Task: estimate the ML-r2SCAN meta-GGA result for Mg3Be3Bi4Se2S10 (space group C2).
Answer: position of the strongest infrared absorption band 479 1/cm